Output of a DFT surrogate for possibly hypothetical materials

With ML-r2SCAN with HSE06 band edges, we obtain for the c-BN(001)/Mo interface (remark: this method failed a lab check) an electron barrier height of 3.43 eV.
With ML-r2SCAN+rVV10 with HSE06 band edges, we obtain for Ti(0001) on ZrO2(−111) (baddeleyite structure) an electron barrier height of 1.03 eV.
Calculations on Pm-3m SrTl(100) on I41/amd ScVO4(101), fit 2 with ML-r2SCAN+rVV10 with HSE06 band edges (remark: this method failed a lab check) yield an electron barrier height of 0.22 eV.
With ML-r2SCAN, we obtain for orthorhombic AuPd2Th5 [Cmcm] an estimated bandgap of 0.00 eV.